| Crystal | Symmetry | System | Method | Remark | Result |
|---|---|---|---|---|---|
| triclinic C₃₂H₂₈F₆I₈O₄Li | P1̄ | S_{F} | ML-HSE | further charges may be stable | trap level E_t − E_v (0/-1) 1.26 eV |
| CaPd5Al | I-4m2 | - | ML-r²SCAN | - | plasma energy ħω_p 4.01 eV |